Machine-learning estimates for materials that may not exist (not simulated directly).

Calculations on hexagonal Y7W9NO40 in P63cm with ML-r2SCAN and HSE06 yield a static dielectric constant of 7.7. With ML-HSE, we obtain for monoclinic ordered Zr0.75Hf0.25GeO3 in Pm a static dielectric constant of 16.8. With ML-r²SCAN, we obtain for orthorhombic ordered ZnGe0.5Si0.5N2 in Pmn21 a static dielectric constant of 9.6. With ML-r²SCAN, we obtain for monoclinic Ag2MgSiSeTe3 in Cm a static dielectric constant of 9.9. With ML-HSEsol, we obtain for triclinic C28H32B2N8O2S4U in P-1 a static dielectric constant of 4.26. With ML-r²SCAN, we obtain for hexagonal ordered Na0.25Li0.75Te0.75S0.25 in P63/mmc a static dielectric constant of 16.6. With ML-r²SCAN, we obtain for triclinic Sr16SbSi7O32 in P1 a static dielectric constant of 14.0. Calculations on triclinic BaHfBe3ZnS7 in P-1 with ML-r2SCAN+rVV10 yield a static dielectric constant of 14.9. Calculations on BaSi7P10 in Cc with ML-r²SCAN yield a static dielectric constant of 14.6. With ML-r²SCAN, we obtain for triclinic Ra6Bi2O11 in P1 a static dielectric constant of 19.9. Calculations on trigonal Ba2AlSnP in P-3 with ML-r2SCAN and r2SCAN+rVV10 yield a static dielectric constant of 21.3. Calculations on orthorhombic AgMg2F5 in Cmcm with ML-r2SCAN0 yield a static dielectric constant of 5.51.